Surrogate-model predictions

{"compound": "P-62m TaN(10-10) on I-42d CuGaS2(101)", "method": "estimated r2SCAN+rVV10", "remark": "this method failed a lab check: work of separation", "work of separation [J/m^2]": 2.16}
{"compound": "P4/mbm YB4(100) on P63/mmc Tc(0001)", "method": "estimated r2SCAN+rVV10", "work of separation [J/m^2]": 3.13}